# Output of a DFT surrogate for known or invented materials (not calculations)

gold indium sulfide AuInS2 [P-421m]; ML-r²SCAN+rVV10; mass per unit volume 6.5 g/cm^3
YZrPt2 [P21/m]; ML-r²SCAN; mass per unit volume 12 g/cm^3